- SmCr2 (Fddd): ML-r2SCAN meta-GGA lowest plasma frequency 1.32 eV